Machine-learning estimates, not calculations

According to estimated r2SCAN+rVV10, a PtSn2 (110) (Fm-3m)/SrMg2N2 (0001) (P-3m1) junction (remark: this method failed a lab check: work of separation) has a W_sep of 1.01 J m-2. At the estimated r2SCAN+rVV10 level, a TaN (11-20) (P-62m)/SrS2 (112) (I4/mcm) junction (remark: this method failed a lab check: work of separation) shows a W_sep of 0.95 J m-2. At the estimated r2SCAN+rVV10 level, a HfO2 (100) (Pca21)/GeAsSe (001) (Pnna) junction shows a W_sep of 0.49 J m-2. At the estimated r2SCAN+rVV10 level, an Ir (110) (Fm-3m)/Ni3Se2 (10-11) (R32) junction shows a W_sep of 2.89 J m-2. At the estimated r2SCAN+rVV10 level, a Pt (100) (Fm-3m)/Hf3Al3C5 (0001) (P63/mmc) junction shows a W_sep of 5.11 J m-2. According to estimated r2SCAN+rVV10, a CaP (10-10) (P-62m)/Rb2S (110) (Fm-3m) junction has a W_sep of 1.06 J m-2. At the estimated r2SCAN+rVV10 level, a Ba2ZnBi2 (011) (Ibam)/BN (110) (F-43m) junction shows a W_sep of 0.75 J m-2. At the estimated r2SCAN+rVV10 level, TiAl(101) on ZnTiO3(10−14) (ilmenite structure) (remark: this method failed a lab check: a work of adhesion's change between two substrates) shows a W_sep of 2.15 J m-2. At the estimated r2SCAN+rVV10 level, an AuSn4 (010) (Ccce)/YP (100) (Fm-3m) junction shows a W_sep of 1 J m-2. At the estimated r2SCAN+rVV10 level, P63/mmc Nb4AlC3(0001) on I-42d CuAlS2(101) (remark: this method failed a lab check: work of separation) shows a W_sep of 2.29 J m-2. According to estimated r2SCAN+rVV10, an Ac (111) (Fm-3m)/Ni3Se2 (10-11) (R32) junction has a W_sep of 2.26 J m-2. At the estimated r2SCAN+rVV10 level, an YMg (100) (Pm-3m)/TiW (111) (Fd-3m) [bcc (111)] junction shows a W_sep of 3.3 J m-2. At the estimated r2SCAN+rVV10 level, 6H SiC(10-10) on Pnma Sr2Ge(100) shows a W_sep of 2.01 J m-2. According to estimated r2SCAN+rVV10, a Ru2Si (001) (Pnma)/Pr2O2S (01-11) (P-3m1) junction (remark: this method failed a lab check: work of separation) has a W_sep of 1.43 J m-2. According to estimated r2SCAN+rVV10, a Rh (100) (Fm-3m)/LiPd (10-11) (P-6m2) junction has a W_sep of 3.56 J m-2. At the estimated r2SCAN+rVV10 level, a MgTi2O5 (001) (Cmcm)/CaPtO3 (010) (Cmcm) junction shows a W_sep of 1.2 J m-2.